Estimates, from a fitted model

# ML-estimated fundamental gap [eV]; ML-estimated Debye θ [K]; ML-estimated formation enthalpy [eV/atom]; ML-estimated thermal conductivity [W/(cm K)]; ML-estimated polycrystalline bulk modulus [gigapascals]
SnS0.7Se1.3, 1.45 190 -0.47 0.036 33
KTa0.2Nb0.8O3, 3.24 440 -2.80 0.030 120
TcBa2O4, 1.28 360 -2.64 0.024 110
In0.04Y1.96NiMnO6, 1.68 490 -2.83 0.030 180
RbZn(CoO2)3, 1.50 340 -1.48 0.039 90
V0.03Nb0.97SbTe, 0.25 290 -0.43 0.051 100
BiTlTeS, 0.18 160 -0.32 0.0064 36
SnMgSrTe4, 0.95 170 -0.91 0.0072 25
Sc5NaO8, 5.72 630 -3.67 0.047 150
GaRb6Sb3, 0.76 130 -0.54 0.0059 17
Y(DyO2)3, 5.14 400 -3.90 0.065 150
Sn0.99Ga0.01Se2, 1.16 180 -0.42 0.051 32
Sr0.15Ba0.85Y2NiO5, 2.33 400 -3.09 0.026 130
K1.98Rb0.02As3O8, 4.01 380 -1.72 0.028 58
Ba2ZnTeO6, 3.66 380 -2.36 0.031 130
CsBiTe2, 0.54 150 -0.63 0.0057 26
Hf3MnSi3Te13, 0.68 170 -0.57 0.010 30
BaZr0.51Fe0.49O3 [Pm-3m, cubic], 1.63 480 -2.97 0.042 150
SnIF, 2.81 130 -1.39 0.009 21
Li0.1Zn1.09Ge0.91Ga0.9N3, 3.06 580 -0.49 0.15 180
Rb6TiMn2Ag12O13, 1.82 200 -1.13 0.008 58
Ba0.2Sr0.8O, 4.92 380 -3.01 0.028 90
CuCr1.05Ti0.95Se4, 0.37 260 -0.84 0.010 71
K0.4Li0.6MgTlF6 [P321, trigonal], 5.40 290 -2.84 0.018 47